Estimated by a model fitted to DFT

- beta-Si3N4, defect pair of a C substitutional on Si and interstitial C: estimated HSE06 hybrid DFT E_bind for E_F at midgap (positive = bound) 2.98 eV
- zinc-blende Si0.5Ge0.5 in F-43m, defect pair of a Ni substitutional on Ge and a vacant Ge site, an ordered alloy: ML-predicted HSE06 hybrid DFT E_bind for (Ni_Ge-Va_Ge)^{0} from Ni_Ge^{0} + Va_Ge^{0} (positive = bound) 1.04 eV
- wurtzite AlN in P63mc, defect pair of a C substitutional on Al and a Ca substitutional on Al: ML-predicted HSE06 hybrid DFT E_bind for (C_Al-Ca_Al)^{3-} from C_Al^{2-} + Ca_Al^{-} (positive = bound) 0.02 eV
- ordered Hf0.5Zr0.5O2 in Pc, defect pair of a Fe substitutional on Zr and interstitial Cr, an ordered alloy: estimated HSE06 hybrid DFT E_bind for E_F at midgap (positive = bound) 1.22 eV